Machine-learning estimates, not calculations

We ran ML-predicted HSE06 on the nearest-neighbour configuration of the W_Zn substitutional defect and a vacant S site in zinc-blende ZnS (space group F-43m) and found that its pair binding energy (W_Zn(+1) + v_S(0) → W_Zn–v_S(+1)) is 1.04 eV.
When magnesium substituting for aluminum beside an indium atom occupying an aluminum site in theta-Al2O3 is calculated with ML-HSE06, the binding energy (positive if they attract) (Fermi level at the conduction band's bottom) is 0.02 eV.
When the first-neighbour pair formed by K at an interstitial site and Ga occupying one Al site in wurtzite AlN is calculated with ML-predicted HSE06, the energy lowering upon pairing, Ga_Al(0) + K_i(+1) → Ga_Al–K_i(+1) is 0.1 eV.
When B on C's site next to interstitial N in 4H-SiC is calculated with ML-HSE06, the E_B (neutral) is 2.21 eV.
We ran ML-predicted HSE06 on Br on the O sublattice in the first coordination shell of S at a site normally held by O in β-Ga2O3 and found that its binding energy (attraction positive) for Br_O(+1) + S_O(+2) → Br_O–S_O(+3) is -0.33 eV.
When the 1NN complex of F on the P sublattice with the Sn_In substitutional defect in zinc-blende InP is calculated with ML-HSE06, the defect-pair binding energy for F_P(0) + Sn_In(+1) + 2 e⁻ → F_P–Sn_In(-1) is 0.85 eV.
When a nearest-neighbor pair of a Cu interstitial and F replacing an O atom in HfZrO4 (space group Pc) (an ordered alloy) is calculated with ML-estimated HSE06, the complex binding energy for total charge +2 is -0.05 eV.
We ran surrogate HSE06 on Nb on Hf's site next to Te on O's site in polar orthorhombic HfO2 and found that its energy lowering upon pairing, Nb_Hf(+1) + Te_O(+4) → Nb_Hf–Te_O(+5) is 0.02 eV.
When the S_O substitutional defect in the first coordination shell of the O monovacancy in cuprite Cu2O is calculated with estimated HSE06, the binding energy (positive if they attract) (S_O(+1) + v_O(0) → S_O–v_O(+1)) is 0.19 eV.
When an extra N atom between lattice sites next to the Na-on-Sc substitution in cubic Sc2O3 (space group Ia-3) is calculated with estimated HSE06, the binding energy associated with Na_Sc(0) + N_i(+2) → Na_Sc–N_i(+2) is 1.45 eV.
When substitutional vanadium adjacent to substitutional Pd in diamond cubic Si is calculated with ML-HSE06 hybrid DFT, the binding energy (positive if they attract) (Fermi level at mid-gap) is 1.08 eV.
We ran estimated HSE06 on a single Sn atom replacing B as a nearest neighbour of the Si-on-B substitution in hexagonal BN and found that its binding energy for Si_B(0) + Sn_B(-1) → Si_B–Sn_B(-1) is 0.79 eV.